Surrogate-model predictions

{"formula": "TaAs2 (10-1) (C2/m)/Co (0001) (P63/mmc) interface", "xc": "ML-predicted r2SCAN+rVV10", "ideal work of separation (W_sep) [J m-2]": 2.49}
{"formula": "ThN (100) (Fm-3m)/Pb (111) (Fm-3m) interface", "xc": "ML-predicted r2SCAN+rVV10", "ideal work of separation (W_sep) [J m-2]": 1.37}
{"formula": "Mg3Sb2 (01-11) (P-3m1)/Mg2Sn (111) (Fm-3m) interface", "xc": "ML-predicted r2SCAN+rVV10", "ideal work of separation (W_sep) [J m-2]": 0.54}
{"formula": "P63/mmc Co(10-11) on P-3m1 CaCd2Sb2(10-11)", "xc": "ML-predicted r2SCAN+rVV10", "remark": "this method failed a lab check: work of separation", "ideal work of separation (W_sep) [J m-2]": 1.73}
{"formula": "Ce (111)/B-terminated MoB2 (0001) stack", "xc": "ML-predicted r2SCAN+rVV10", "remark": "this method has passed no lab check, and failed one on pairs that react", "separation work [J m-2]": 4.16}
{"formula": "TbZn (111) (Pm-3m)/InTe (100) (Fm-3m) interface", "xc": "ML-predicted r2SCAN+rVV10", "ideal work of separation (W_sep) [J m-2]": 2.31}
{"formula": "Ce (111)/N-terminated Ta2N (0001) stack", "xc": "ML-predicted r2SCAN+rVV10", "remark": "this method has passed no lab check, and failed one on pairs that react", "separation work [J m-2]": 3.49}
{"formula": "VH2 (111) (Fm-3m)/AgCl (100) (Fm-3m) interface", "xc": "ML-predicted r2SCAN+rVV10", "remark": "this method failed a lab check: work of separation", "ideal work of separation (W_sep) [J m-2]": 0.71}